Machine-learning estimates, not calculations

Within ML-predicted r2SCAN, the I interstitial, q = +1 in Si3N4 (P63/m) (β-phase) is found to have an activation energy for migration of 0.2 eV.
Substitutional Y on the Ga site with Mn on the Ga sublattice as its nearest neighbour in monoclinic Ga2O3 was studied in ML-HSE06, where its binding energy of the -1 complex equals 0.02 eV.
Within estimated HSE06 hybrid DFT, B on Y's site next to interstitial vanadium (V, which isn't a vacancy) in cubic Y2O3 (Ia-3) is found to have an association energy (neutral defects, energy released on pairing) of 1.67 eV.
The P-on-Zn substitution and the Zr_Zn substitutional defect side by side in InGaZnO4 (P2/m) (an ordered alloy) was studied in surrogate HSE06, where its pair binding energy (P_Zn(+1) + Zr_Zn(+2) + 2 e⁻ → P_Zn–Zr_Zn(+1)) equals -0.05 eV.